Values estimated by a neural network (not calculations)

Q: What does ML-r2SCAN on a learned potential's paths give for diffusion of interstitial Cu in Cu2MgLa2 (P4/mbm) (path: the easiest)?
A: The migration energy barrier is 0.27 eV.

Task: estimate the ML-r2SCAN on a learned potential's paths result for Mg vacancy (V_{Mg}) diffusion in chalcopyrite SnMgP2 (ion charge: 2, path: the easiest).
Answer: migration energy barrier 1.00 eV

Q: What does ML-r2SCAN on a learned potential's paths give for diffusion of interstitial Mg in MgSr2Se3 (Pnma) (ion charge: 2, path: the easiest)?
A: The migration energy barrier is 0.57 eV.

Q: What does ML-r2SCAN on a learned potential's paths give for Ge migration by the vacancy mechanism in Yb3Al7CoGe7 (P-1) (path: the easiest)?
A: The migration energy barrier is 0.95 eV.

Task: estimate the ML-HSE06 on a learned potential's paths result for O vacancy (V_{O}) diffusion in ZnBa2O3 (C2/c) (ion charge: -2, path: the easiest).
Answer: migration energy barrier 0.53 eV

Q: What does ML-r2SCAN on a learned potential's paths give for Mg vacancy (V_{Mg}) diffusion in MgBa2S3 (Pnma) (ion charge: 2, path: the easiest)?
A: The migration energy barrier is 1.98 eV.

Task: estimate the ML-r2SCAN on a learned potential's paths result for P vacancy (V_{P}) diffusion in Ca12Dy2P7 (P-6) (path: the easiest).
Answer: migration energy barrier 1.92 eV

Q: What does ML-r2SCAN on a learned potential's paths give for S vacancy (V_{S}) diffusion in SnSeS (P21/c) (path: the easiest)?
A: The migration energy barrier is 0.88 eV.

Q: What does ML-HSE06 on a learned potential's paths give for Zn vacancy (V_{Zn}) diffusion in zinc tin diphosphide (I-42d) (ion charge: 2, path: the easiest)?
A: The migration energy barrier is 1.79 eV.

Q: What does ML-HSE06 on a learned potential's paths give for Ca vacancy (V_{Ca}) diffusion in Al6Ca4S13 (I-43m) (ion charge: 2, path: the easiest)?
A: The migration energy barrier is 0.93 eV.

Task: estimate the ML-r2SCAN on a learned potential's paths result for Ca vacancy (V_{Ca}) diffusion in Mg3Ca2O5 (Cmmm) (ion charge: 2, path: the easiest).
Answer: migration energy barrier 1.39 eV

Task: estimate the ML-r2SCAN+U on a learned potential's paths result for O migration by the vacancy mechanism in KSr2Ti2OsO9 (P-3m1) (charge: -2, path: the easiest).
Answer: migration energy barrier 1.10 eV

Q: What does ML-r2SCAN on a learned potential's paths give for diffusion of interstitial Ge in IrY2Ge2 (Immm) (path: the easiest)?
A: The migration energy barrier is 0.64 eV.

Q: What does ML-r2SCAN on a learned potential's paths give for Bi migration by the interstitial mechanism in Bi4SiSe7 (P-3m1) (charge: 1, path: the easiest)?
A: The migration energy barrier is 0.99 eV.

Q: What does ML-HSE06 on a learned potential's paths give for diffusion of interstitial As in AsSbS3 (Pnma) (ion charge: 3, path: the easiest)?
A: The migration energy barrier is 0.50 eV.

Q: What does ML-r2SCAN on a learned potential's paths give for diffusion of interstitial Ga in GaAs2 (P21/c) (path: the easiest)?
A: The migration energy barrier is 0.60 eV.

Q: What does ML-HSE06 on a learned potential's paths give for diffusion of interstitial Ba in Ti6Ba2O13 (C2/m) (ion charge: 2, path: the easiest)?
A: The migration energy barrier is 2.75 eV.

Task: estimate the ML-r2SCAN+rVV10 on a learned potential's paths result for Ag vacancy (V_{Ag}) diffusion in AgTbSrTe3 (P6322) (ion charge: 1, path: the easiest).
Answer: migration energy barrier 0.94 eV

Q: What does ML-r2SCAN on a learned potential's paths give for B vacancy (V_{B}) diffusion in yttrium tetraboride (P4/mbm) (path: the easiest)?
A: The migration energy barrier is 0.86 eV.

Q: What does ML-r2SCAN+rVV10 on a learned potential's paths give for diffusion of interstitial Mg in magnesium selenide (Fm-3m) (ion charge: 2, path: the easiest)?
A: The migration energy barrier is 0.51 eV.

Task: estimate the ML-r2SCAN+rVV10 on a learned potential's paths result for diffusion of interstitial S in barium monosulfide (Fm-3m) (path: the easiest).
Answer: migration energy barrier 0.40 eV

Q: What does ML-r2SCAN on a learned potential's paths give for Sn migration by the interstitial mechanism in GaSn9 (I-4) (path: the easiest)?
A: The migration energy barrier is 0.26 eV.

Q: What does ML-HSE06 on a learned potential's paths give for O vacancy (V_{O}) diffusion in mullite-type Ga4Bi2O9 (ion charge: -2, path: the easiest)?
A: The migration energy barrier is 0.78 eV.

Q: What does ML-HSE06 on a learned potential's paths give for O vacancy (V_{O}) diffusion in lutetium hafnate (Fd-3m) (ion charge: -2, path: the easiest)?
A: The migration energy barrier is 0.63 eV.

Task: estimate the ML-r2SCAN on a learned potential's paths result for diffusion of interstitial Na in Mo2BiNaO8 (C2/m) (ion charge: 1, path: the easiest).
Answer: migration energy barrier 0.63 eV

Task: estimate the ML-r2SCAN on a learned potential's paths result for Ba vacancy (V_{Ba}) diffusion in IrBaO4 (C2/c) (ion charge: 2, path: the easiest).
Answer: migration energy barrier 0.92 eV

Q: What does ML-r2SCAN on a learned potential's paths give for O vacancy (V_{O}) diffusion in C9H4Ag2N2O3 (C2/c) (ion charge: -2, path: the easiest)?
A: The migration energy barrier is 0.95 eV.

Q: What does ML-HSE06 on a learned potential's paths give for diffusion of interstitial Sn in SnSr2 (P63/m) (path: the easiest)?
A: The migration energy barrier is 0.75 eV.

Task: estimate the ML-r2SCAN on a learned potential's paths result for Ni vacancy (V_{Ni}) diffusion in ordered NiZr0.5Hf0.5O3 (I4mm) (ion charge: 2, path: the easiest).
Answer: migration energy barrier 1.78 eV

Task: estimate the ML-HSE06 on a learned potential's paths result for Se migration by the vacancy mechanism in Cu8In7VSe8S8 (C2) (charge: 1, path: the easiest).
Answer: migration energy barrier 1.18 eV

Task: estimate the ML-r2SCAN on a learned potential's paths result for As vacancy (V_{As}) diffusion in ordered GaSb0.5As1.5 (P31) (path: the easiest).
Answer: migration energy barrier 1.24 eV